Learned estimates of DFT results (not first-principles results).

Crystal  Symmetry  Method  RI
AgLaBaSe2S  Cmcm  ML-DFT (r2SCAN)  2.50
FeAgF4  Cmcm  ML-hybrid DFT (HSE06)  1.635